## Au₄Ni₅CoYLa₅ (No. 123)
ML-r²SCAN results
inverse volume compressibility: 81 GPa

## Ni₅S₄O₁₂Br₂ (No. 2)
ML-r2SCAN+U results
inverse volume compressibility: 55 GPa

## NaSbTeO₆ (No. 163)
ML-r²SCAN results
inverse volume compressibility: 53 GPa

## TiFeRuSi (F-43m)
ML-r²SCAN results
inverse volume compressibility: 256 GPa

## Al₂Ni₉Ti (No. 123)
ML-r²SCAN results
inverse volume compressibility: 208 GPa

## Ir₄LaGe (No. 216)
ML-r²SCAN results
inverse volume compressibility: 213 GPa

## RhPt₃Al₂Mg₃Ce (No. 15)
ML-r²SCAN results
inverse volume compressibility: 110 GPa

## Pb₈H₇N₃O₄ (No. 2)
ML-r2SCAN+rVV10 results
inverse volume compressibility: 20 GPa